Estimates from a network trained on simulations for known or invented materials.

[ML-r²SCAN with HSE06's shift] B0.51Hf0.32Zr0.17O1.75 glass (remark: a learned potential made the glass; this method failed a lab check): predicted Tauc gap = 5.67 eV